Neural-network predictions for real and hypothetical materials (not calculations)

Calculations on orthorhombic PdSrB3 (Cmcm, #63) with ML-r²SCAN+rVV10 yield a bulk modulus of 141 GPa.
Calculations on cubic Zr3Cs4Fr2P6 (Pm-3m, #221) with ML-r²SCAN+rVV10 yield an estimated energy gap of 1.04 eV.
Calculations on Fm-3m YN(100) on P21/c La2SiO5(100) with ML-r²SCAN+rVV10 (remark: this method failed a lab check) yield a work of separation W_sep of 0.96 J/m².
Calculations on rhombohedral In2Pt3Si2 (R-3m, #166) with ML-r²SCAN+rVV10 yield a formation energy of -0.60 eV atom⁻¹.
Calculations on a neutral vacant O site in monoclinic CGeO4 (P21/c, #14) (O-rich) with ML-DFT-r2SCAN yield a formation enthalpy of 3.46 eV.
With ML-r²SCAN+rVV10, we obtain for RbLuSe2 (11-20) with a V6Si5 (010) overlayer (remark: this method failed a lab check) a work of separation W_sep of 1.03 J/m².
With ML-r²SCAN+rVV10, we obtain for cubic C (111) with a TmIn3 (100) overlayer (remark: this method failed a lab check) a work of separation W_sep of 4.43 J/m².
Calculations on amorphous Ge26Te10Ga10Se54 with ML-DFT-HSE06 (remark: a learned potential made the glass) yield an estimated Eg excluding tail states of 1.95 eV.